Estimates, from a fitted model

Actually the ML-estimated α_L of EuMg₃ is 23.3 10⁻⁶ K⁻¹.